amorphous Nb56P17Si11Y16 / ML-r2SCAN meta-GGA (remark: a learned potential made the glass; the modulus is about 15% above a fully relaxed glass's) / Young's modulus 132 GPa
amorphous SiO2/HfO2 with a mixed-oxide dipole layer (50% Li, 50% V, 10.9×10¹⁴ cations/cm²) / ML-r2SCAN meta-GGA (remark: a learned potential made the glass; this method failed a lab check; the HfO2 is largely crystalline) / gate threshold voltage shift -0.723 V
orthorhombic MgSiN2(100) on a cubic BP(110) substrate / ML-r²SCAN+rVV10 with HSE06 band edges / valence-band edge of MgSiN2 above that of BP -1.91 eV
amorphous Ge26S7Se29Te38 / ML-r²SCAN+rVV10 (remark: a learned potential made the glass) / mass per unit volume 4.71 g/cm^3
K3Ac(PO4)2 (P21/m) / ML-r2SCAN meta-GGA / formation energy per atom -2.84 eV/atom
TlIn8Pb2 intermetallic (I4/mmm) / ML-r2SCAN meta-GGA / plasma frequency 6.20 eV
Ge in the Co matrix (T = 650 K) / ML-r2SCAN meta-GGA / intergranular segregation free energy -0.32 eV
yttrium nickel indium silicide (Y2Ni4InSi3) (P-4m2) / ML-r2SCAN meta-GGA / estimated band-gap energy 0.00 eV
TiN(001) bonded to MgCO3(10−14) / ML-r²SCAN+rVV10 with HSE06 band edges / n-type Schottky barrier 1.39 eV
strontium scandium arsenide (SrSc3As3) (Pnma) / ML-r2SCAN meta-GGA / estimated band-gap energy 0.00 eV
Zr3Ga2/3C-SiC(001) Schottky junction / ML-r2SCAN meta-GGA / interfacial energy per unit area (γ_int) 1.62 J/m^2
FrIr(CO3)2 (R-3) / ML-r²SCAN+U / hole effective mass mh* 5.0 m_0
RbSc2B2O2 (P-6m2), v(O)⁰ defect, O-rich conditions / ML-r2SCAN meta-GGA / defect formation enthalpy ΔHf 6.66 eV
CuPd(110) on HfSiO4(101) (zircon structure) / ML-r²SCAN+rVV10 with HSE06 band edges / n-type Schottky barrier 4.14 eV
Sr0.5Pb0.5Zr0.5Sn0.5O3–K0.5Na0.5TaO3 heterointerface (substrate: SrTiO3(001)) / an ML model of a dielectric-dependent hybrid+SOC (remark: this method failed a lab check) / conduction-band edge of K0.5Na0.5TaO3 above that of Sr0.5Pb0.5Zr0.5Sn0.5O3 -1.12 eV
zinc indium tin phosphide (ZnIn2SnP4) (I-42m), Co(Sn) defect / an ML model of the study of a defect (r²SCAN, against HSE06's band edges) (remark: further charges may be stable) / E_f(defect) at EF = (EV + EC)/2 for the most favorable chemical potentials 2.18 eV